Estimates, from a fitted model

For each compound: ML-estimated formation enthalpy [eV per atom]; ML-estimated thermal conductivity [W/(m K)]
Zn2Se3O8: -1.2, 1.6
LiBrO3: -0.74, 1.4
monoclinic Co3Sn4 (C2/m): -0.10, 10
CrAs2: -0.22, 6.4
AlCo2 (I4/mcm): -0.30, 26
monoclinic Ce4Ga23Pt6 (C2/m): -0.64, 20
YLuTe2O7: -2.4, 1.6
Cd2Ge: 0.01, 12